Within ML-DFT (r2SCAN), a neutral C vacancy in ZrCa2C2 [Immm] (C-rich) is found to have an energy of formation of 1.2 eV.

A neutral Se vacancy in GaAlSe [R-3m] (Se-rich) was studied in ML-r2SCAN+D4, where its energy of formation equals 3.6 eV.

A neutral O vacancy defect (v_O) in Ra3Cr2O9 (radium chromium oxide) [C2/c, No. 15] (O-rich) was studied in ML-hybrid DFT (HSE06), where its energy of formation equals 2.1 eV.

Within ML-DFT (r2SCAN), a neutral N vacancy defect (v_N) in ZrHf5N8 (zirconium hafnium nitride) [P4_332, No. 212] (N-rich) is found to have an energy of formation of 3.5 eV.

A neutral Zn vacancy in Cu6ZnGa3 [P21/m] (Zn-rich) was studied in ML-DFT (r2SCAN), where its energy of formation equals 0.5 eV.

A neutral Pd vacancy defect (v_Pd) in intermetallic Sc4NiPd3 [Im-3m, No. 229] (Pd-rich) was studied in ML-DFT (r2SCAN), where its energy of formation equals 2.0 eV.

Within ML-DFT (r2SCAN), a neutral As vacancy defect (v_As) in iridium triarsenide [P4/mmm, No. 123] (As-rich) is found to have an energy of formation of 2.0 eV.

Within ML-r2SCAN+rVV10, a neutral As vacancy defect (v_As) in Ba9As2Se6 [Pnnm, No. 58] (As-rich) is found to have an energy of formation of 3.3 eV.